an ML model of a dielectric-dependent hybrid + SOC gives the LaScO₃/PbTiO₃ interface on a (001) KTa₀.₅Sb₀.₅O₃ substrate (remark: this method failed a lab check) a hole barrier from LaScO₃ into PbTiO₃ of -1.07 eV.
an ML model of a dielectric-dependent hybrid + SOC predicts that the La₀.₅Bi₀.₅Ga₀.₅In₀.₅O₃/LaAl₀.₂₅Sc₀.₇₅O₃ interface on a (001) Sr₀.₅Pb₀.₅SnO₃ substrate (remark: this method failed a lab check) has a hole barrier from La₀.₅Bi₀.₅Ga₀.₅In₀.₅O₃ into LaAl₀.₂₅Sc₀.₇₅O₃ of 0.59 eV.
an ML model of a dielectric-dependent hybrid + SOC predicts that the β-Ga₂O₃/β-(Al₀.₁₂₅Ga₀.₈₇₅)₂O₃ interface on a (010) β-In₀.₂₅Ga₁.₇₅O₃ substrate (remark: this method failed a lab check) has a hole barrier from β-Ga₂O₃ into β-Al₀.₂₅Ga₁.₇₅O₃ of -0.03 eV.
an ML model of a dielectric-dependent hybrid + SOC gives the KTa₀.₇₅Sb₀.₂₅O₃/KTa₀.₅Sb₀.₅O₃ interface on a (001) GdScO₃ substrate (remark: this method failed a lab check) a hole barrier from KTa₀.₇₅Sb₀.₂₅O₃ into KTa₀.₅Sb₀.₅O₃ of 0.10 eV.
an ML model of a dielectric-dependent hybrid + SOC gives β-Al0.75Ga1.25O3/β-Al1.25In0.25Ga0.5O3 on β-Al1.25Ga0.75O3(001) (remark: this method failed a lab check) a hole barrier from β-Al₀.₇₅Ga₁.₂₅O₃ into β-Al₁.₂₅In₀.₂₅Ga₀.₅O₃ of 0.09 eV.
an ML model of a dielectric-dependent hybrid + SOC gives the β-(Al₀.₇₅In₀.₂₅)₂O₃/β-Al₀.₅In₀.₂₅Ga₁.₂₅O₃ interface on a (010) β-Al₀.₇₅Ga₁.₂₅O₃ substrate (remark: this method failed a lab check) a hole barrier from β-Al₁.₅In₀.₅O₃ into β-Al₀.₅In₀.₂₅Ga₁.₂₅O₃ of -0.33 eV.
an ML model of a dielectric-dependent hybrid + SOC predicts that the CaZr₀.₇₅Sn₀.₂₅O₃/KTa₀.₅Nb₀.₅O₃ interface on a (001) La₀.₅Bi₀.₅ScO₃ substrate (remark: this method failed a lab check) has a hole barrier from CaZr₀.₇₅Sn₀.₂₅O₃ into KTa₀.₅Nb₀.₅O₃ of -0.54 eV.
an ML model of a dielectric-dependent hybrid + SOC predicts that the Ca₀.₅Pb₀.₅Zr₀.₂₅Hf₀.₇₅O₃/PbSnO₃ interface on a (001) BaTiO₃ substrate (remark: this method failed a lab check) has a hole barrier from Ca₀.₅Pb₀.₅Zr₀.₂₅Hf₀.₇₅O₃ into PbSnO₃ of 0.56 eV.
an ML model of a dielectric-dependent hybrid + SOC predicts that the BaHf₀.₇₅Ti₀.₂₅O₃/BaTiO₃ interface on a (001) SrTiO₃ substrate (remark: this method failed a lab check) has a hole barrier from BaHf₀.₇₅Ti₀.₂₅O₃ into BaTiO₃ of -0.55 eV.
an ML model of a dielectric-dependent hybrid + SOC predicts that the NaTa₀.₅Sb₀.₅O₃/CaZrO₃ interface on a (001) SrTiO₃ substrate (remark: this method failed a lab check) has a hole barrier from NaTa₀.₅Sb₀.₅O₃ into CaZrO₃ of -0.29 eV.
an ML model of a dielectric-dependent hybrid + SOC gives the KTaO₃/BiInO₃ interface on a (001) Sr₀.₅Ca₀.₅HfO₃ substrate (remark: this method failed a lab check) a hole barrier from KTaO₃ into BiInO₃ of -0.72 eV.
an ML model of a dielectric-dependent hybrid + SOC gives the CaZr₀.₅Ge₀.₅O₃/KTa₀.₅Nb₀.₅O₃ interface on a (001) SrZr₀.₅Sn₀.₅O₃ substrate (remark: this method failed a lab check) a hole barrier from CaZr₀.₅Ge₀.₅O₃ into KTa₀.₅Nb₀.₅O₃ of -0.50 eV.
an ML model of a dielectric-dependent hybrid + SOC predicts that the LaInO₃/Ba₀.₅Pb₀.₅ZrO₃ interface on a (001) LaInO₃ substrate (remark: this method failed a lab check) has a hole barrier from LaInO₃ into Ba₀.₅Pb₀.₅ZrO₃ of -0.37 eV.
an ML model of a dielectric-dependent hybrid + SOC predicts that the PbTiO₃/NaNbO₃ interface on a (001) SrTiO₃ substrate (remark: this method failed a lab check) has a hole barrier from PbTiO₃ into NaNbO₃ of 1.28 eV.
an ML model of a dielectric-dependent hybrid + SOC gives BaTiO3/PbTiO3 on SrHf0.25Ti0.75O3(001) (remark: this method failed a lab check) a hole barrier from BaTiO₃ into PbTiO₃ of -0.88 eV.
an ML model of a dielectric-dependent hybrid + SOC gives the Ba₀.₅Sr₀.₅HfO₃/SrSnO₃ interface on a (001) CaHf₀.₂₅Sn₀.₇₅O₃ substrate (remark: this method failed a lab check) a hole barrier from Ba₀.₅Sr₀.₅HfO₃ into SrSnO₃ of 0.31 eV.